# Machine-learning estimates for real and hypothetical materials

Q: What does ML-r2SCAN+rVV10 with HSE06 band edges give for monolayer SnS on Pt3Sn(111) (remark: this method failed a lab check)?
A: The n-SBH is 1.07 eV.

Task: estimate the ML-r2SCAN+rVV10 with HSE06 band edges result for monolayer PtS2 on Pd(100) (remark: this method failed a lab check).
Answer: n-SBH 1.23 eV

Task: estimate the ML-r2SCAN+rVV10 with HSE06 band edges result for ML ZrS2/In(101) (remark: this method failed a lab check).
Answer: n-SBH 0.28 eV

Task: estimate the ML-r2SCAN+rVV10 with HSE06 band edges result for ML PbI2/Ni(100) (remark: this method failed a lab check).
Answer: n-SBH 1.00 eV

Task: estimate the ML-r2SCAN+rVV10 with HSE06 band edges result for monolayer SnO on Au(110) (remark: this method failed a lab check).
Answer: n-SBH 1.60 eV

Task: estimate the ML-r2SCAN+rVV10 with HSE06 band edges result for ML ZrNCl/Ta(100) (remark: this method failed a lab check).
Answer: n-SBH -0.20 eV

Task: estimate the ML-r2SCAN+rVV10 with HSE06 band edges result for ML arsenene/Pb(111) (remark: this method failed a lab check).
Answer: n-SBH 0.59 eV

Q: What does ML-r2SCAN+rVV10 with HSE06 band edges give for ML SnSe2/Os(10-10) (remark: this method failed a lab check)?
A: The n-SBH is 0.39 eV.